Values estimated by a neural network (not calculations):

Within ML-HSE06+SOC, In0.75Al0.25As/Zn0.1875Mg0.8125Se on InP(001) (remark: this method failed a lab check) is found to have a ΔEc (second layer relative to the first layer) of 0.7 eV.
Within ML-HSE06+SOC, an AlxGa1−xN (x = 0.4375)/GaSb heterostructure, (0001) orientation, at the in-plane lattice constant of AlN (remark: this method failed a lab check) is found to have a ΔEc (second layer relative to the first layer) of -0.6 eV.
MgS0.25Se0.6875Te0.0625/In0.375Al0.625As0.5625P0.4375 on GaAs0.357Sb0.643(001) was studied in ML-HSE06+SOC (remark: this method failed a lab check), where its ΔEc (second layer relative to the first layer) equals -0.3 eV.
a CdxMg1−xTe (x = 0.125)/MgTe heterostructure, (110) orientation, at the in-plane lattice constant of CdTe was studied in ML-HSE06+SOC (remark: this method failed a lab check), where its ΔEc (second layer relative to the first layer) equals 0.2 eV.
Al0.6875Ga0.3125Sb/In0.1875Al0.8125As on GaP0.9375Sb0.0625(001) was studied in ML-HSE06+SOC (remark: this method failed a lab check), where its ΔEc (second layer relative to the first layer) equals 0.2 eV.
Within ML-HSE06+SOC, In0.8125Al0.1875As/In0.5Al0.5As0.5Sb0.5 on InP(001) (remark: this method failed a lab check) is found to have a ΔEc (second layer relative to the first layer) of 0.7 eV.
Al0.6875Ga0.3125As/In0.4375Al0.5625As on Al0.3125Ga0.6875P(110) was studied in ML-HSE06+SOC (remark: this method failed a lab check), where its ΔEc (second layer relative to the first layer) equals -0.2 eV.
a ZnxCd1−xSe (x = 0.25)/Zn0.5Mg0.5Se0.625Te0.375 heterostructure, (001) orientation, at the in-plane lattice constant of InP was studied in ML-HSE06+SOC (remark: this method failed a lab check), where its ΔEc (second layer relative to the first layer) equals 1.0 eV.
Within ML-HSE06+SOC, an AlxGa1−xP (x = 0.9375)/AlxGa1−xP (x = 0.3125) heterostructure, (001) orientation, at the in-plane lattice constant of Al0.0625Ga0.9375P (remark: this method failed a lab check) is found to have a ΔEc (second layer relative to the first layer) of 0.4 eV.
an In0.25Al0.75As0.4375P0.5625/InxAl1−xP (x = 0.3125) heterostructure, (001) orientation, at the in-plane lattice constant of GaAs was studied in ML-HSE06+SOC (remark: this method failed a lab check), where its ΔEc (second layer relative to the first layer) equals -0.1 eV.
Within ML-HSE06+SOC, an AlxGa1−xP (x = 0.875)/InxAl1−xP (x = 0.3125) heterostructure, (001) orientation, at the in-plane lattice constant of Ge (remark: this method failed a lab check) is found to have a ΔEc (second layer relative to the first layer) of 0.2 eV.
Within ML-HSE06+SOC, an InxGa1−xP (x = 0.5)/In0.75Al0.25As0.125P0.875 heterostructure, (001) orientation, at the in-plane lattice constant of GaAs (remark: this method failed a lab check) is found to have a ΔEc (second layer relative to the first layer) of 0.0 eV.
Within ML-HSE06+SOC, a Zn0.1875Cd0.125Mg0.6875S/HgSe heterostructure, (001) orientation, at the in-plane lattice constant of MgS (remark: this method failed a lab check) is found to have a ΔEc (second layer relative to the first layer) of -1.6 eV.
an In0.375Ga0.625As0.9375Sb0.0625/AlxGa1−xP (x = 0.5) heterostructure, (110) orientation, at the in-plane lattice constant of GaAs was studied in ML-HSE06+SOC (remark: this method failed a lab check), where its ΔEc (second layer relative to the first layer) equals 0.3 eV.
Within ML-HSE06+SOC, an In0.75Al0.25As0.75Sb0.25/InAs1−xPx (x = 0.875) heterostructure, (001) orientation, at the in-plane lattice constant of InAs (remark: this method failed a lab check) is found to have a ΔEc (second layer relative to the first layer) of 0.0 eV.
an InP/ZnxCd1−xSe (x = 0.3125) heterostructure, (001) orientation, at the in-plane lattice constant of AlSb was studied in ML-HSE06+SOC (remark: this method failed a lab check), where its ΔEc (second layer relative to the first layer) equals 0.0 eV.